According to ML-r²SCAN+rVV10 with HSE06 band edges, a P6/mmm TaB2(0001) contact on Pn-3m Cu2O(110) (remark: this method failed a lab check) has an electron barrier of 0.89 eV.
According to ML-r2SCAN, an Yb3Si5 contact on GaN(0001) has an interface energy of 1.01 J/m².
At the ML-r2SCAN level, Zn3Ni10Ge2N (P-43m, #215) shows a bulk modulus of 197 GPa.
According to ML-r²SCAN with hybrid band edges, an a-Al0.9Sm0.1O1.5/Ge gate stack (remark: a learned potential made the glass; this method failed a lab check; 4f levels left out) has an electron barrier of 2.83 eV.
According to ML-r²SCAN+U, Bi2MnMoO6 (R3, #146) has a predicted band gap of 1.39 eV.
According to ML-r2SCAN, a Bi contact on In2AsP(110) has an interface energy of 0.53 J/m².
According to ML-r²SCAN+rVV10, the (0001) surface of NaCd2Zn2P3 (R-3m) (from the bulk band edges) has an ionization potential of 2.62 eV.
At the ML model of the study of adsorption in HSE06+D4 (starting from r²SCAN's structures) level, the (100) CaCN2 surface (Pnma, #62) shows an adsorption energy of S by HSE06+D4 of 1.06 eV.
At the ML-r²SCAN+rVV10 with HSE06 band edges level, monolayer PtS2 on Re(10-10) (remark: this method failed a lab check) shows an electron barrier of 1.82 eV.
According to ML-r²SCAN+rVV10, NiAl(110) on top of TiSi-terminated Mn5Si3-type Ti5Si3(0001) (remark: this method failed a lab check) has a work of separation of 3.01 J/m².
At the ML-r²SCAN+rVV10 with HSE06 band edges level, monolayer GaS on Bi(0001) (remark: this method failed a lab check) shows an electron barrier of 0.48 eV.
According to an ML model of a learned potential, amorphous Si14Ge4S82 has a density of 1.85 g/cm³.
At the ML-r²SCAN with HSE06 band edges level, W on Ta's site in MgTa2O6 (P42/mnm) (remark: further charges may be stable) shows a transition level above valence band (+1/0) of 3.14 eV.
At the ML-r2SCAN level, K2Li3NpSe2S4 (P-1, #2) shows an electronic permittivity of 5.40.
At the ML-r²SCAN+rVV10 level, Sr2RhAs (P2_1/m, #11) shows a shear modulus of 21.8 GPa.
At the ML-HSE06 level, F on O's site in TlVO(SO4)2 (P212121) (remark: further charges may be stable) shows a transition level above valence band (+1/0) of 1.41 eV.
According to ML-r2SCAN, SrHf3Ag6SnTe11 (I-42d) has a hole mass of 1.08 m_e.
At the ML-r²SCAN+rVV10 level, BeSiAs2 (I-42d, #122) shows a bulk modulus of 86 GPa.
According to ML-HSE06, F on Se's site in PtSnSe (Pca21) (remark: further charges may be stable) has a transition level above valence band (+1/0) of 0.60 eV.
According to ML-r2SCAN, the (011) HfRu5Cu2 surface (Pbcm, #57) has a work function of 4.53 eV.
According to ML-r²SCAN and r²SCAN+rVV10, CoCuSn15GeS34 (Pmmn, #59) has a static dielectric constant of 12.4.
According to ML-r²SCAN+rVV10 with HSE06 band edges, a P_S center in RbInP2S7 (C2, #5) (in the growth that favours it most) (remark: further charges may be stable) has a formation energy with Fermi level in mid gap of 1.81 eV.
At the ML-r²SCAN with HSE06's shift level, amorphous Si0.46Zn0.31B0.23O1.575 (remark: a learned potential made the glass; this method failed a lab check) shows a predicted Tauc gap of 4.85 eV.
According to ML-r2SCAN, amorphous Co0.64Ta0.13B0.23 (remark: a learned potential made the glass) has a density of 10.22 g/cm³.